Estimates, from a fitted model

For each compound: ML-estimated volume per atom [Å^3]; ML-estimated polycrystalline bulk modulus [GPa]; ML-estimated highest Raman-active frequency [cm⁻¹]; ML-estimated formation enthalpy [eV/atom]; ML-estimated melting point [K]
sodium silver phosphide Na₂AgP [Cmcm] = 21.9 31.9 306 -0.38 920
K₂Tl₂AgWF₉ = 17.76 32.1 554 -2.36 750
Ba4Cr3O9 = 15.01 113 677 -2.75 1900
yttrium thulium vanadium oxide Y₀.₂Tm₀.₈VO₄ = 13.07 137 900 -3.18 2000
Ca₂CoMo₂Cl₂O₆ = 15.70 63 838 -2.31 1400
Te(SO₃)₂ = 15.26 23.6 1103 -1.19 540
iron bromide FeBr = 22.2 22.1 254 -0.57 850
Ti6Cd2H11N2Cl5O3 = 13.12 34.6 2097 -1.22 870
CaCuS₂O₆ = 13.44 44.8 1144 -1.81 920
Nd₀.₈₅La₀.₁₅PO₄ = 12.46 129 1084 -3.38 1700
Tb₈H₅BrN₂O₆ = 13.92 106 1253 -2.51 1900
Y-Hg compound YHg₁₃ = 23.4 42.2 130 -0.12 500
strontium hafnium oxide Sr₄Hf₃O₁₀ = 14.25 151 761 -3.64 2700
TaSi2TeH6Cl5 = 19.52 10.7 2319 -0.68 420
hafnium tungsten oxide HfWO₅ = 13.88 111 991 -2.86 1800
TcS₂Cl₂ = 22.4 22.7 527 -0.71 700